BaLa2IrO6(O2) (space group P2/m, no. 10) was studied in ML-DFT (r2SCAN), where its hole mass equals 4.2 m_e.